## YZrRe3Os [P-6m2], (11-22) surface
ML-DFT (r2SCAN) results
surface energy: 2.7 J/m2

## Ta₂Sn [I4/mcm, #140], (3 1 2) facet
ML-DFT (r2SCAN) results
surface energy: 1.7 J/m2

## Li2Co13Ge2Pt5 [Fm-3m], (100) surface
ML-r2SCAN+rVV10 results
surface energy: 2.1 J/m2

## La₇Nb₈Hg₄Mo₈C₇ [Immm, #71], (0 1 3) facet
ML-DFT (r2SCAN) results
surface energy: 1.6 J/m2